Machine-learning estimates for materials that may not exist.

According to ML-DFT-r2SCAN, CN4Ti5 in R-3m, #166 has a bulk resistivity at room temperature of 20.1 μΩ-cm.
According to ML-DFT-r2SCAN, the Sr-Zr-Al-Ru compound Sr3Zr3Al6Ru10 in Amm2, #38 has a bulk resistivity at room temperature of 72 μΩ-cm.